## C30H32Cl2Cu2Br6O2S2 [C2/m]
ML-r2SCAN+rVV10 results
electron effective mass m*: 18 m_0